# Values estimated by a neural network for known or invented materials (not simulated directly)

When the In0.3125Al0.5625Ga0.125P/In0.5Al0.5P heterojunction, (110) orientation, at the in-plane lattice constant of GaAs is calculated with ML-HSE06+SOC (remark: this method failed a lab check), the hole barrier from the first layer into the second is -0.01 eV.
When the In0.875Ga0.125As/AlP heterojunction, (110) orientation, at the in-plane lattice constant of InP0.75Sb0.25 is calculated with ML-HSE06+SOC (remark: this method failed a lab check), the hole barrier from the first layer into the second is 0.51 eV.
When the InP0.75Sb0.25/Ge heterojunction, (001) orientation, at the in-plane lattice constant of Ge is calculated with ML-HSE06+SOC (remark: this method failed a lab check), the hole barrier from the first layer into the second is -0.11 eV.
We ran ML-HSE06+SOC on the GaAs0.875Sb0.125/In0.625Al0.375As heterojunction, (001) orientation, at the in-plane lattice constant of GaAs (remark: this method failed a lab check) and found that its hole barrier from the first layer into the second is 0.19 eV.
When the In0.3125Ga0.6875Sb/In0.5Al0.5As heterojunction, (001) orientation, at the in-plane lattice constant of InP is calculated with ML-HSE06+SOC (remark: this method failed a lab check), the hole barrier from the first layer into the second is 1.27 eV.
When the In0.25Al0.75As/In0.9375Ga0.0625P heterojunction, (110) orientation, at the in-plane lattice constant of AlP0.375Sb0.625 is calculated with ML-HSE06+SOC (remark: this method failed a lab check), the hole barrier from the first layer into the second is 0.13 eV.
We ran ML-HSE06+SOC on Zn0.4375Cd0.5625Se/Ge on CdS0.125Se0.875(001) (remark: this method failed a lab check) and found that its hole barrier from the first layer into the second is -1.42 eV.
When the In0.5625Al0.4375As0.5625Sb0.4375/In0.875Al0.125P heterojunction, (001) orientation, at the in-plane lattice constant of AlAs0.375Sb0.625 is calculated with ML-HSE06+SOC (remark: this method failed a lab check), the hole barrier from the first layer into the second is 0.64 eV.
We ran ML-HSE06+SOC on the In0.5625Al0.4375As0.4375P0.5625/In0.1875Al0.8125P heterojunction, (001) orientation, at the in-plane lattice constant of InP (remark: this method failed a lab check) and found that its hole barrier from the first layer into the second is 0.15 eV.
We ran ML-HSE06+SOC on the In0.5Al0.5Sb/AlSb heterojunction, (001) orientation, at the in-plane lattice constant of InP (remark: this method failed a lab check) and found that its hole barrier from the first layer into the second is 0.38 eV.
When the Al0.1875Ga0.8125N/Cd0.125Zn0.875O heterojunction, (0001) orientation, at the in-plane lattice constant of AlN is calculated with ML-HSE06+SOC (remark: this method failed a lab check), the hole barrier from the first layer into the second is -0.36 eV.
When the Si0.34375Ge0.65625/Si heterojunction, (001) orientation, at the in-plane lattice constant of Si0.75Ge0.25 is calculated with ML-HSE06+SOC (remark: this method failed a lab check), the hole barrier from the first layer into the second is 0.57 eV.
We ran ML-HSE06+SOC on the Ge/AlP0.625Sb0.375 heterojunction, (001) orientation, at the in-plane lattice constant of Zn0.5625Mg0.4375Se (remark: this method failed a lab check) and found that its hole barrier from the first layer into the second is 0.83 eV.
We ran ML-HSE06+SOC on the Al0.875Ga0.125Sb/In0.9375Al0.0625As0.6875Sb0.3125 heterojunction, (001) orientation, at the in-plane lattice constant of AlSb (remark: this method failed a lab check) and found that its hole barrier from the first layer into the second is -0.05 eV.
We ran ML-HSE06+SOC on Al0.5Ga0.5Sb/Al0.125Ga0.875Sb on GaSb(110) (remark: this method failed a lab check) and found that its hole barrier from the first layer into the second is -0.16 eV.
We ran ML-HSE06+SOC on the In0.5Al0.3125Ga0.1875P/AlAs0.5625Sb0.4375 heterojunction, (001) orientation, at the in-plane lattice constant of InP (remark: this method failed a lab check) and found that its hole barrier from the first layer into the second is -0.38 eV.